Machine-learning estimates, not calculations

crystal & symmetry & system & method & remark & result \\
\hline
4H-carborundum & P6$_3$mc & Li–O defect pair (Li$_{Si}$–O$_{Si}$) & surrogate DFT-HSE06 & shallow levels aren't counted & transition level above valence band (-1/-2) 2.11 eV \\
polar orthorhombic hafnium(IV) oxide & Pca2$_1$ & Cu–H defect pair (Cu$_{Hf}$–H$_{i}$) & ML-DFT-HSE06 & - & binding energy (positive if they attract) (Fermi level at the conduction band's bottom) 0.13 eV \\